Estimated by a model fitted to DFT

{"formula": "CuAu(101) on La2SiO5(100) (X1 oxyorthosilicate structure)", "xc": "ML-estimated r2SCAN+rVV10", "remark": "this method failed a lab check: a work of adhesion's change between two substrates", "interfacial cleavage energy [J/m^2]": 0.92}